# Output of a DFT surrogate for materials that may not exist

Compound	Space group	Theory	Predicted absorption onset relative to the band gap [eV]
AlNaO(PO4)2	Pmmm	ML-r2SCAN+U shifted to the HSE06 gap	0.31
trigonal Au2SiSe3	P3m1	ML-r2SCAN shifted to the HSE06 gap	0.52